cubic Zn4Te3Se (P-43m, #215), Cl atom occupying a Te lattice site, in the growth that favours it most
functional: ML-r2SCAN+rVV10 with HSE06 band edges
remark: further charges may be stable
formation energy with the Fermi level at midgap: 0.68 eV